Formula & Method & Remark & Work of separation [J/m²] \\
\hline
BL ScHSe & ML-r2SCAN+rVV10 & this method failed a lab check & 0.38 \\